Crystal & Symmetry & Case & Functional & Result \\
\hline
Mo2CS2 & P-3m1 & neutral Mo vacancy, Mo-rich & ML-r2SCAN+rVV10 & ΔEf 5.03 eV \\
P63/mmc WSe2(0001) on P21/m Bi2In4S9(100) & - & - & ML-r2SCAN+rVV10 with HSE06 band edges & VBO (WSe2 relative to Bi2In4S9) 1.86 eV \\